Surrogate-model predictions

Calculations on Sb on the Y site paired with a Y vacancy in the -1 charge state in rhombohedral YOF with estimated r2SCAN yield a migration barrier of 3.43 eV.
With estimated HSE06, we obtain for N on C's site next to Te on C's site in diamond a binding energy when E_F lies at mid-gap of 2.12 eV.